Machine-learning estimates, not calculations

| compound | space group | case | theory | remark | result |
|---|---|---|---|---|---|
| baddeleyite-type HfO2 | - | one S atom in place of a host O atom immediately neighbouring the As-on-Hf substitution | ML-HSE06 | shallow levels aren't counted | +3/+1 ionization level above the VBM 1.7 eV |
| InGaZnO4 | P2/m | Cd in place of one Ga atom paired with a vacancy on the Ga site, an ordered alloy | surrogate HSE06 | - | pair binding energy at total charge 0 1.13 eV |